Estimates, from a fitted model

The room-temperature ML-estimated heat of formation of Ba₃Lu₂Mg₃Ge₇O₂₃ is -2.7 eV/atom.
The room-temperature ML-estimated energy gap of Ba1.812H2.618Br0.92Cl0.08 is 2.67 electron volts.